Approximate values from a learned model:

Sr$_{4}$W$_{3}$S$_{7}$ (Fm$\bar{3}$m) by ML-r2SCAN + spin-orbit coupling → spin-splitting energy ΔE (CB) 0 meV
C2H12Br2O7As2 (P-1) by ML-r2SCAN + spin-orbit coupling → spin-splitting energy ΔE (CB) 0 meV
C$_{14}$H$_{11}$O$_{4}$Rb (C2/c) by ML-r2SCAN + spin-orbit coupling → spin-splitting energy ΔE (CB) 0 meV
NaF (P6$_{3}$/mmc) by ML-r2SCAN + spin-orbit coupling → spin-splitting energy ΔE (CB) 0 meV
NaUTaO$_{6}$ (P2$_{1}$2$_{1}$2$_{1}$) by ML-r2SCAN + spin-orbit coupling → spin-splitting energy ΔE (CB) 22 meV
Y$_{4}$InSiS$_{8}$N (P2$_{1}$/c) by ML-r2SCAN + spin-orbit coupling → spin-splitting energy ΔE (CB) 0 meV
BaTa$_{2}$Se$_{6}$ (P$\bar{3}$1m) by ML-r2SCAN + spin-orbit coupling → spin-splitting energy ΔE (CB) 0 meV
Cu2PuO2(PO4)2 (C2/m) by ML-r2SCAN + spin-orbit coupling → spin-splitting energy ΔE (CB) 0 meV
(CO$_{2}$)(SO$_{2}$F$_{2}$) (P$\bar{4}$2$_{1}$m) by ML-r2SCAN + spin-orbit coupling → spin-splitting energy ΔE (CB) 0 meV
Na$_{2}$Ti(OH)$_{6}$ (R$\bar{3}$) by ML-r2SCAN + spin-orbit coupling → spin-splitting energy ΔE (CB) 0 meV
Ge2MoW2O13 (Cm) by ML-r2SCAN + spin-orbit coupling → spin-splitting energy ΔE (CB) 6 meV
C$_{24}$H$_{24}$N$_{4}$O$_{4}$Hf (P$\bar{1}$) by ML-r2SCAN + spin-orbit coupling → spin-splitting energy ΔE (CB) 0 meV
La$_{2}$H$_{4}$Te (R$\bar{3}$m) by ML-r2SCAN + spin-orbit coupling → spin-splitting energy ΔE (CB) 0 meV
CsFrI$_{2}$ (P4/mmm) by ML-r2SCAN + spin-orbit coupling → spin-splitting energy ΔE (CB) 0 meV
Rb$_{2}$AgScBr$_{6}$ (I4/mmm) by ML-r2SCAN + spin-orbit coupling → spin-splitting energy ΔE (CB) 0 meV
Zn2Ti2FeO7 (C2) by ML-r2SCAN + spin-orbit coupling → spin-splitting energy ΔE (CB) 0 meV
RuMo$_{3}$Se$_{8}$ (P$\bar{6}$m2) by ML-r2SCAN + spin-orbit coupling → spin-splitting energy ΔE (CB) 7 meV
Sn$_{2}$GeI$_{6}$ (P$\bar{3}$m1) by ML-r2SCAN + spin-orbit coupling → spin-splitting energy ΔE (CB) 0 meV
Rb$_{4}$P$_{3}$IO$_{6}$F$_{12}$ (Pnma) by ML-r2SCAN + spin-orbit coupling → spin-splitting energy ΔE (CB) 0 meV
Ti(CO3)2 (P63/mmc) by ML-r2SCAN + spin-orbit coupling → spin-splitting energy ΔE (CB) 0 meV
C$_{8}$H$_{8}$Cl$_{2}$O (P2$_{1}$) by ML-r2SCAN + spin-orbit coupling → spin-splitting energy ΔE (CB) 0 meV
Ca(H2PO4)2 (P1) by ML-r2SCAN + spin-orbit coupling → spin-splitting energy ΔE (CB) 0 meV
BiPaS4 (Pmm2) by ML-r2SCAN + spin-orbit coupling → spin-splitting energy ΔE (CB) 93 meV
InRh$_{3}$O$_{6}$ (Cm) by ML-r2SCAN + spin-orbit coupling → spin-splitting energy ΔE (CB) 2 meV